Task: estimate the ML-r2SCAN meta-GGA result for lanthanum copper americium oxide (La3Cu2AmO8) [P4mm].
Answer: net magnetization 0.104 T

Q: What does ML-r2SCAN meta-GGA give for WRhFeAl intermetallic [F-43m]?
A: The net magnetization is 0.434 T.

Q: What does ML-r²SCAN+rVV10 give for C6F26O6RuSb4Sc [P1]?
A: The net magnetization is 0.024 T.

Q: What does ML-r²SCAN+rVV10 give for Ac10Ru2In15 intermetallic [P-1]?
A: The net magnetization is 0.015 T.